# Neural-network predictions for real and hypothetical materials

With an ML model of the study of a defect (r2SCAN, against HSE06's band edges, with one trapped carrier's self-interaction removed), we obtain for Al at the Ge position in Ga3 Ge1 Mg1 N5 [Cmc2_1] (remark: further charges may be stable) an E_form (mid-gap Fermi level, growth conditions favoring the defect) of 0.52 eV. With ML-r2SCAN+rVV10 with HSE06 band edges, we obtain for F at the Se position in Se1 Te2 [P6_3mc] (in the growth that favours it most) (remark: further charges may be stable) a defect formation energy at mid-gap of 0.48 eV. With ML-r2SCAN with HSE06 band edges, we obtain for Si at the Ga position in ordered Ga0.5Al0.5N [P3m1] (in the growth that favours it most) (remark: further charges may be stable) a defect formation energy at mid-gap of -0.41 eV. Calculations on O on N's site in CaAlSiN3 [Cc] (in the growth that favours it most) with ML-r2SCAN with HSE06 band edges (remark: further charges may be stable) yield a defect formation energy at mid-gap of 0.40 eV.